Calculated results with some random noise added

Within approximate HSE06, the Y_Hf-Zr_Hf complex in monoclinic HfO2 is found to have a Fermi-level-dependent binding energy at the conduction band's bottom of -0.37 eV.